Machine-learning estimates, not calculations

| Compound | Theory | Work per unit area to separate the interface into two free surfaces [J/m²] |
|---|---|---|
| NdS(100) covered by tetragonal YSi2(001) | ML-predicted r2SCAN+rVV10 | 1.4 |
| W5Si3(101) covered by Ni2Si(001) | ML-predicted r2SCAN+rVV10 | 4.3 |